Surrogate-model predictions

Calculations on hexagonal SrIn2P2 (0001) on a monoclinic TiS3 (101) substrate with ML-predicted r²SCAN+rVV10 yield an ideal work of separation (W_sep) of 1.1 J/m^2.